Estimates for ideal, clean interfaces

estimated r2SCAN+rVV10 run on Cr3C(010) (Pnma)/ThRh3(110) (Pm-3m) finished: work of separation = 5.4 J/m²
estimated r2SCAN+rVV10 run on MgSe2(110) (Pa-3)/Cu3TaS4(110) (P-43m) finished: work of separation = 0.79 J/m²
estimated r2SCAN+rVV10 run on Co(0001) (P6_3/mmc)/FeAl3Si2(001) (Pbcn) finished: work of separation = 3.71 J/m²
estimated r2SCAN+rVV10 run on TmAu(111) (Pm-3m)/GeTe(100) (Fm-3m) (remark: this method failed a lab check: work of separation) finished: work of separation = 2.02 J/m²
estimated r2SCAN+rVV10 run on MgAg(100) (Pm-3m)/ZnF2(110) (P4_2/mnm) (remark: this method failed a lab check: work of separation) finished: work of separation = 1.33 J/m²
estimated r2SCAN+rVV10 run on P63/mmc Nd(0001) on Pm-3m Cu3Au(111) finished: work of separation = 2.59 J/m²
estimated r2SCAN+rVV10 run on NbRu(101) (P4/mmm)/Co2AlSi2(11-20) (P-3m1) finished: work of separation = 4.16 J/m²
estimated r2SCAN+rVV10 run on Rh2P(111) (Fm-3m)/RbCl(100) (Fm-3m) (remark: this method failed a lab check: work of separation) finished: work of separation = 0.47 J/m²
estimated r2SCAN+rVV10 run on LaS(100) (Fm-3m)/AgCl(110) (Fm-3m) (remark: this method failed a lab check: work of separation) finished: work of separation = 1.34 J/m²
estimated r2SCAN+rVV10 run on Nb5Se4(100) (I4/m)/PdCoO2(01-12) (R-3m) finished: work of separation = 0.75 J/m²
estimated r2SCAN+rVV10 run on AuSn(10-11) (P6_3/mmc)/In(001) (I4/mmm) finished: work of separation = 1.39 J/m²
estimated r2SCAN+rVV10 run on Fm-3m YB12(111) on P63/mmc Ti(0001) finished: work of separation = 8.67 J/m²
estimated r2SCAN+rVV10 run on ScGe(010) (Cmcm)/Sr2Ta2O7(010) (Cmcm) (remark: this method failed a lab check: work of separation) finished: work of separation = 1.53 J/m²
estimated r2SCAN+rVV10 run on Sb(0001) (R-3m)/CuAl2(101) (I4/mcm) finished: work of separation = 0.87 J/m²
estimated r2SCAN+rVV10 run on Fe(110)/VN(110) interface (remark: this method has passed no lab check, and failed one on pairs that react) finished: work of separation = 4.24 J/m²
estimated r2SCAN+rVV10 run on Ti(0001) (P6_3/mmc)/TiSi2(021) (Cmcm) finished: work of separation = 4.18 J/m²